A fitted model's guesses (not simulated directly):

crystal	symmetry	case	method	remark	result
lanthanum palladium arsenide La₂PdAs	#63	(151) surface	ML-r2SCAN+rVV10	-	surface energy σ 0.98 J/m²
P4mm BaTiO3(100) on R-3m KSmS2(10-14)	-	-	ML-r2SCAN+rVV10	this method failed a lab check	separation work 1.45 J/m²
hafnium sulfide Hf₂S₅	#137	-	ML-r2SCAN+rVV10	-	estimated E_g 0.09 eV
amorphous Al38Mg32Se30 oxide	-	-	an ML model of a learned potential	-	mass density 3.27 g/cm3
Co3B7O13I	R3c	-	ML-r2SCAN+U and HSE06	-	static dielectric constant κ 8.7
mercury yttrium manganese fluoride Hg₂YMn₂F₁₁	#145	-	ML-r2SCAN+U	-	electron effective mass 0.59 m₀
La-Mg-Ga-Ag compound LaMg₈Ga₄Ag₆	#47	-	ML-r²SCAN	-	intraband plasma frequency 4.70 eV
Mg3 N4 Si1 Sr1	#84	-	ML-r²SCAN	-	elastic shear modulus 79 GPa
fluorite-type NiSi₂(110) with a bcc Na(100) overlayer	-	-	ML-r2SCAN+rVV10	this method failed a lab check	separation work 1.20 J/m²
La	#194	dilute Ir solute	ML-r²SCAN	-	solution energy E_sol (elemental solute reference) -0.82 eV
TiRh₃–AlGaAs₂(001) interface	-	-	ML-r2SCAN with HSE06 band edges	this method failed a lab check	electron barrier height 0.88 eV
magnesium scandium gallium oxide MgScGaO₄	#9	-	ML-r2SCAN+U	-	bulk modulus B 168 GPa